Machine-learning estimates

AgTaO3/CaTiO3 on SrTiO3(001) was studied in an ML model of a dielectric-dependent hybrid + SOC (remark: this method failed a lab check), where its valence band step from CaTiO₃ to AgTaO₃ equals 0.60 eV.
Within ML-r2SCAN+rVV10, a-N-H (10 at.% H, balance N, density 2.408 g/cm³) (remark: a learned potential made the glass) is found to have a Young modulus of 163 GPa.
Ba4AuSb2 (R-3m) was studied in ML-r²SCAN, where its predicted bandgap energy equals 0.00 eV.
monoclinic CaGe₂Cl₆ (C2/m, no. 12) was studied in ML-r2SCAN+rVV10, where its m_h* equals 1.83 mₑ.